ML estimates for materials that may not exist (not first-principles results)

[ML-DFT-r2SCAN] Er2Pt contact on 6H-SiC (0001): energy per unit interface area = 1.30 J/m^2
[ML-r2SCAN+rVV10] Y6As3P2Se (010) surface in C2/m, no. 12: work function = 3.42 eV
[ML-DFT-r2SCAN] WTc2Li5 in Amm2, neutral W vacancy, W-rich: E_f = 1.55 eV
[ML-r2SCAN+rVV10] glassy Al2O3–SnO2–BaO–ZrO2 (49.3 mol% Al2O3, 22.4 mol% SnO2, 22.4 mol% BaO, 6 mol% ZrO2) (remark: a learned potential made the glass): density = 4.23 g/cm3
[ML-r2SCAN+rVV10] ZrSb6Pb2F42 in P1, no. 1: conduction-band effective mass = 1.36 m_0
[ML-r2SCAN with HSE06 band edges] Nb5Sb4 contact on SiGe (001) (remark: this method failed a lab check): n-type SBH = 0.64 eV
[an ML model of a dielectric-dependent hybrid + spin-orbit coupling] KNbO3/PbZr0.5Hf0.5O3 on SrZrO3(001) (remark: this method failed a lab check): hole barrier from KNbO3 into PbZr0.5Hf0.5O3 = -0.47 eV
[ML-HSE06 + spin-orbit coupling] Si0.96875Ge0.03125/Si0.34375Ge0.65625 heterojunction on a (001) Ge substrate (remark: this method failed a lab check): electron barrier from Si0.96875Ge0.03125 into Si0.34375Ge0.65625 = 0.57 eV
[an ML model of a learned potential] glassy Al0.56Si0.44O1.29N0.28: density = 2.73 g/cm3
[an ML model of the study of a defect (r2SCAN+rVV10, against HSE06's band edges)] CdSe in F-43m, no. 216, Cl at an interstitial site (remark: further charges may be stable): energy of formation of the defect with the Fermi energy at the gap centre, in the growth limit that favours it = 1.77 eV
[ML-r2SCAN+rVV10] amorphous B80H20 at 2.124 g/cm³ (remark: a learned potential made the glass): modulus of elasticity in tension = 273 GPa
[ML-DFT-HSE06] Y3Sc3ZnGe2S14 in P3: ε_inf = 6.49
[ML-r2SCAN+rVV10] Rb2BaCdSb2 in Pmc2_1, no. 26 (remark: without LO-TO splitting): highest-frequency Γ mode without LO–TO splitting = 143 cm^-1
[ML-HSE06 + spin-orbit coupling] In0.25Al0.75As0.4375Sb0.5625/GaAs0.3125Sb0.6875 heterojunction on a (001) GaSb substrate (remark: this method failed a lab check): electron barrier from In0.25Al0.75As0.4375Sb0.5625 into GaAs0.3125Sb0.6875 = -0.63 eV
[ML-r2SCAN+rVV10, quasi-harmonic to first order] Al3HoO in Pm-3m: r2SCAN-calculated average linear thermal expansivity at T = 300 K = 13.9 ×10⁻⁶ K⁻¹
[ML-DFT-r2SCAN] Ni5Al2 in Cccm, neutral Ni vacancy, Ni-rich: E_f = 1.25 eV